| Formula | Space group | Theory | (ρλ)_max (worst transport axis) [×10⁻¹⁶ Ω m²] |
|---|---|---|---|
| Ca2 Ga4 Sr1 | Immm | ML-DFT-r2SCAN | 41.8 |